Estimates, from a fitted model

# ML-estimated volume per atom [Å³]; ML-estimated formation enthalpy [eV atom⁻¹]
NaCO3: 11.88 -1.62
MoH8Cl4O2C3N2: 13.22 -0.56
CaMn2Sb2S4F4: 19.36 -1.81
C3Br2P2NCl4: 24.4 -0.18
Cu3AuSe2: 17.57 -0.16
CuH2Zr2IO: 14.63 -1.26
RbScSe2O8: 16.17 -1.74
Ag2H4C7Se6S: 16.99 0.23